Neither calculated nor measured, every value below is a machine-learned model's estimate of what the named method would find. Some random noise has been added.

The relaxed work of separation (cost per unit area of detaching the film, with the impurity on the more favourable face) for BaO-ended BaZrO3(001) (cubic perovskite structure) coated with Ru(0001), with H at an areal density of 13.3 nm^-2 at the boundary (remark: not checked against measurements), according to ML-r2SCAN, is 0.8 J/m2.
If ML-r2SCAN+rVV10 is used for an interface holding 9.0e14 atoms/cm² of O between Pd(111) and TiO2(101) (rutile structure) (remark: this method failed a lab check: a work of adhesion's change between two substrates), the resulting relaxed film-substrate work of separation is about 0.39 J/m².
With the ML-r2SCAN+rVV10 functional, the work of separation (relaxed, with the impurity staying on whichever surface gives the lower energy) for the Al3Sc(111)/Ta2C(0001) (anti-CdI2 structure) stack with a sheet density of 4.6e14 N atoms per cm² between the layers (remark: this method has passed no lab check, and failed one on pairs that react) works out to 3.4 J/m2.
For reference, the ML-r2SCAN relaxed interfacial work of separation for the TiAl(101)/Pd-ended PdCoO2(0001) (delafossite structure) junction incorporating H at an areal density of 2.9 nm^-2 (remark: not checked against measurements) is about 4.33 J/m².
Q: What is the ML-r2SCAN work of adhesion (energy per area to part the interface into relaxed surfaces, leaving the impurity where the energy is lower) for IrO2(101) (rutile structure) covered first with 12.2 atoms/nm² of N and then with Rh(111) (remark: not checked against measurements)? A: 1.2 J/m².
We consider the Cu(001)/B-ended aluminium diboride-type TiB2(0001) interface with 11.4 atoms of Zr per square nanometre (remark: not checked against measurements), for which the ML-r2SCAN impurity-modified work of separation is 3.59 J/m2.
When a film of Be(0001) on MoB2(10-14) (rhombohedral MoB2 structure) with 5.7 atoms of Cl per square nanometre at the interface (remark: not checked against measurements) is treated with ML-r2SCAN, the relaxed separation work is 0.1 J/m².
